Machine-learning estimates for real and hypothetical materials:

Formula; Symmetry; System; Theory; γ_surf [J/m²]
Ti10Hg7N6; P63/mmc; (10-12) surface; ML-r²SCAN; 1.38